| Compound | Symmetry | Method | Total (electronic + ionic) dielectric constant |
|---|---|---|---|
| Sr2FeCrO5 | Ima2 | ML-r²SCAN+U and HSE06 | 16 |
| HgO | P3221 | ML-r²SCAN and r²SCAN+rVV10 | 11 |